Output of a DFT surrogate for known or invented materials (not first-principles results).

SrS(100)/Ba$_{2}$ZnAs$_{2}$(110) heterojunction by ML-r2SCAN+rVV10 with HSE06 band edges → valence band offset ΔE$_{v}$ (positive if lower in the substrate) -2.35 eV
HfSe$_{3}$(101)/CaTiO$_{3}$(100) heterojunction by ML-r2SCAN+rVV10 with HSE06 band edges → valence band offset ΔE$_{v}$ (positive if lower in the substrate) 3.11 eV
Fd-3m Si(110) on Pm-3m Ca3SnO(100) by ML-r2SCAN+rVV10 with HSE06 band edges → valence band offset ΔE$_{v}$ (positive if lower in the substrate) -1.00 eV
SrMoO$_{4}$(001)/Ba$_{2}$MgWO$_{6}$(100) heterojunction by ML-r2SCAN+rVV10 with HSE06 band edges → valence band offset ΔE$_{v}$ (positive if lower in the substrate) -1.15 eV
KMgH$_{3}$(100)/K$_{2}$HgO$_{2}$(001) heterojunction by ML-r2SCAN+rVV10 with HSE06 band edges → valence band offset ΔE$_{v}$ (positive if lower in the substrate) 0.68 eV
CuBr(110)/AlP(100) heterojunction, fit 2 by ML-r2SCAN+rVV10 with HSE06 band edges → valence band offset ΔE$_{v}$ (positive if lower in the substrate) 0.37 eV
BeSe(110)/tetragonal HfO$_{2}$(101) heterojunction by ML-r2SCAN+rVV10 with HSE06 band edges → valence band offset ΔE$_{v}$ (positive if lower in the substrate) 2.92 eV
SrTe(100)/NbRuSb(110) heterojunction by ML-r2SCAN+rVV10 with HSE06 band edges → valence band offset ΔE$_{v}$ (positive if lower in the substrate) -1.12 eV
Ca$_{2}$ZnN$_{2}$(001)/MgF$_{2}$(100) heterojunction by ML-r2SCAN+rVV10 with HSE06 band edges → valence band offset ΔE$_{v}$ (positive if lower in the substrate) 7.04 eV
ZrSe$_{3}$(001)/CuBr(110) heterojunction by ML-r2SCAN+rVV10 with HSE06 band edges → valence band offset ΔE$_{v}$ (positive if lower in the substrate) -0.10 eV
F-43m ZnS(111)B on Pnma GeSe(100) by ML-r2SCAN+rVV10 with HSE06 band edges → valence band offset ΔE$_{v}$ (positive if lower in the substrate) -0.80 eV
RbSmO$_{2}$(0001)/BaMg$_{2}$Bi$_{2}$(0001) heterojunction by ML-r2SCAN+rVV10 with HSE06 band edges (remark: 4f levels left out) → valence band offset ΔE$_{v}$ (positive if lower in the substrate) 0.19 eV